Estimates, from a fitted model

Each compound, then its ML-estimated highest zone-center phonon frequency [wavenumbers]
Rb6CoS4 310
ClCu3H8NaO16P4 2900
GaSSi (R-3m, #166) 480
CaRu4Sb12 240
NiSnS3 (R3c) 360
sodium gallium nickel oxide (Na2GaNiO4) 620
RbYbP2O7 1200
cesium ruthenium carbide (Cs2RuC2) 1600
NiS1.13Te0.87 360
B4Cr3InO12 (R32, #155) 1300
Mg2GaSi2P5 500
B4Eu3NdO12 1200
InP0.68Sb0.32 310
As2Ga4O9 920
Zn0.82Cd0.18Te 190
F7GeK3 590